ML estimates for possibly hypothetical materials.

ML-r²SCAN+rVV10 predicts that Tl6SeBr4 in P4/mnc has a max. phonon frequency of 149 cm^-1.

ML-HSE predicts that triclinic Ac$_{4}$ScFeSb$_{2}$O$_{14}$ in P1 has an electronic polarizability volume of 37.1 Å³ per formula unit.

ML-r²SCAN predicts that Zr2Mg3Ga4 in Cmce has a σ$_{abs}$/V for a small spherical nanoparticle in water at λ = 400–700 nm of 13.2 μm²/μm³.

ML-r²SCAN+rVV10 shifted to the HSE06 gap gives monoclinic KPaBr$_{4}$ in C2/m an optical anisotropy Δn in the long-wavelength limit of 0.60.

ML-r²SCAN gives orthorhombic CaPb$_{7}$ in Fdd2 a lightness (L*) of 90.0.

ML-r²SCAN shifted to the HSE06 gap predicts that rhombohedral KLaO$_{2}$ in R-3m has a direct optical absorption onset E$_{onset}$ at 1 μm⁻¹ of 5.37 eV.

ML-r²SCAN+rVV10 predicts that trigonal W$_{2}$MoS$_{2}$Se$_{4}$ in P3m1 has a m$_{e}$* (∥ ab) of 0.40 m_0.

ML-r²SCAN gives Y2RhPt2 in C2/m a highest plasma frequency ω$_{p}$ in any direction of 3.62 eV.

ML-r²SCAN+U gives a (100)-oriented Mg2TiMoO6 surface in C2/m, no. 12 (from the bulk band edges) a CBM depth below vacuum of 4.40 eV.

ML-r²SCAN+rVV10 and r²SCAN predicts that orthorhombic Sc$_{2}$S$_{3}$ (scandium sesquisulfide) in Cmc2$_{1}$ has a Fröhlich coupling constant α for electrons of 1.43.

ML-r²SCAN with HSE06 band edges gives S vacancy in CuCd2GaS4 in I-42m (in the growth that favours it most) (remark: further charges may be stable) a formation energy in the +2 charge state with the Fermi level at the valence band maximum of 0.49 eV.

ML-DD-r²SCANH with spin-orbit coupling gives Cs2NaYI6 in P21/c, no. 14 a DD-r2SCANH minimum direct gap minus fundamental gap of 0.009 eV.

ML-r²SCAN+U shifted to the HSE06 gap gives rhombohedral Li$_{3}$Cr$_{3}$PbO$_{8}$ in R-3m a refractive index at 589 nm of 2.13.

ML-r²SCAN with HSE06 band edges predicts that a nitrogen-on-germanium antisite (N$_{Ge}$) in tetragonal BeGeN$_{2}$ in I-42d (remark: further charges may be stable) has a (0/-) acceptor level below the conduction band of 1.45 eV.

ML-r²SCAN gives tetragonal ScMg$_{2}$ZnN in P4/mmm a solar absorptance α$_{s}$ (opaque) of 47.8 %.

ML-r²SCAN predicts that rhombohedral KLa$_{3}$RuO$_{6}$ in R-3c has an effective mass of holes in the a–b plane of 11.3 m_0.

ML-r²SCAN predicts that CoGeO4 in Cmmm has a density ρ of 6.04 g/cm^3.

ML-r²SCAN+rVV10 gives monoclinic C$_{10}$H$_{5}$Ag$_{2}$N$_{3}$O$_{4}$ in Cc a universal anisotropic index of 3.9.

ML-r²SCAN+rVV10 predicts that Ba2InBi3 in Pnma has a plasma frequency along the direction where it is lowest of 0.92 eV.

ML-r²SCAN gives MnCoSnGe7MoRu in I4/mmm a σ$_{abs}$/V for a small spherical nanoparticle in water at λ = 400–700 nm of 8.50 μm²/μm³.

ML-r²SCAN+rVV10 predicts that monoclinic Y$_{6}$AsBi$_{5}$ in C2/m has a plasmonic FOM (−Re ε/Im ε) at 633 nm of 0.00.

ML-r²SCAN gives monoclinic Y$_{6}$Tl$_{2}$C in C2/m a spectral extent of optical hyperbolicity of 0.000 eV.

ML-r²SCAN+rVV10 gives Au(001) on ZrC(110) (rock salt structure) (remark: this method failed a lab check) a min(W$_{sep}$, 2γ_metal) of 2.86 J m-2.

ML-r²SCAN+U gives MgBiP4O12 in P-1, no. 2 a vibrational contribution to the free energy at 100 K of 92.6 meV per atom.